# Machine-learning estimates for materials that may not exist

Compound  Space group  Theory  Phonon free energy F_ph(1000 K) [meV atom⁻¹]
Sc2S3  I41/amd  ML-DFT (r2SCAN)  -308
NaHg4Bi2Pd  Cmmm  ML-r2SCAN+rVV10  -633
BaGa2Te4  Cccm  ML-r2SCAN+rVV10  -513
Ti2FePtSb2  P21/c  ML-DFT (r2SCAN)  -364
RbNbZnSb2Te  I-42m  ML-r2SCAN+rVV10  -497
Rb2KCoF6  Immm  ML-r2SCAN+U  -383
Lu2O2Te  P-3m1  ML-DFT (r2SCAN)  -341
PrSc3Co8P8  P4mm  ML-DFT (r2SCAN)  -276
ScP  Fm-3m  ML-r2SCAN+rVV10  -280
CsNiGa2Te2Se2  C2  ML-r2SCAN+rVV10  -490
Ti8Bi  R-3  ML-r2SCAN+rVV10  -362
Ag2HgGeTe4  I-4  ML-r2SCAN+rVV10  -558
NaKTe  Pc  ML-r2SCAN+rVV10  -507
Pr3In3Sb4  I-43d  ML-r2SCAN+rVV10  -515
BaMgSnF6  P3  ML-r2SCAN+U  -341
Ti5SnSb2  I4/mcm  ML-DFT (r2SCAN)  -368
NiTi2Mg4  C2/m  ML-DFT (r2SCAN)  -338
FeGeO3(OH)  Pm  ML-r2SCAN+U  -109
CaF2 (calcium difluoride)  Pnnm  ML-r2SCAN+rVV10  -290
LaAgBi2  P4/nmm  ML-r2SCAN+rVV10  -569
CaI2 (calcium diiodide)  R-3m  ML-r2SCAN+rVV10  -539
Fe2GaSi  R3m  ML-DFT (r2SCAN)  -297
ZrNi2Sb2  I4/mmm  ML-DFT (r2SCAN)  -449
MgSO4 (anhydrous magnesium sulfate)  Pnma  ML-DFT (r2SCAN)  -136
Mg5Cr3O12Cl  P63  ML-r2SCAN+U  -192
Rb2Zn3S4  Ibam  ML-r2SCAN+rVV10  -417
CsHoCdTe3  Cmcm  ML-r2SCAN+rVV10  -562
Sn4Te6O19  P21  ML-r2SCAN+U  -243
In2UBr6  P-3m1  ML-r2SCAN+U  -618
Gd3AgSiTe7  P63  ML-r2SCAN+rVV10  -510
VIn2Ga6Mo3O18  I213  ML-r2SCAN+U  -198
V2Ru  Cmcm  ML-DFT (r2SCAN)  -304